Fe8LaAu2 (C2/m), Au and La on each other's sites, charge: 0
functional: ML-DFT-r2SCAN
formation energy of a close antisite pair: 1.9 eV

tetragonal AsCoHLa (#129), (100) slab
functional: ML-DFT-r2SCAN
work function φ: 3.4 eV

melt-quenched amorphous Si-Nb-Ti-O-N (cation ratio Si:Nb:Ti = 88:10:2, N/(N+O) = 0.35)
functional: ML-r2SCAN+rVV10
remark: a learned potential made the glass
density (d): 2.9 g/cm^3

amorphous In48Sn28Zn21Ge3 oxide
functional: ML-r2SCAN+rVV10
remark: a learned potential made the glass
density (d): 6.5 g/cm^3

amorphous Ge14Te68Se18
functional: ML-r2SCAN+rVV10
remark: a learned potential made the glass
Young's modulus: 18 GPa

TmCuGa2 (P21/m)
functional: ML-DFT-r2SCAN
plasma frequency: 4.2 eV

orthorhombic Cu2HfMgS4 (#23)
functional: ML-DFT-r2SCAN
effective mass of a hole (m*h): 0.9 mₑ

melt-quenched amorphous Ge–Si–Se–S (2 at.% Ge, 26 at.% Si, 59 at.% Se and 13 at.% S)
functional: ML-r2SCAN+rVV10
remark: a learned potential made the glass
energy of formation from the elements: -0.4 eV/atom